Surrogate-model predictions

{"compound": "4H-SiC", "system": "Sb_C-Ti_Si pair", "method": "ML-HSE06", "remark": "shallow levels aren't counted", "depth of the +1/0 level below the CBM [eV]": 0.75}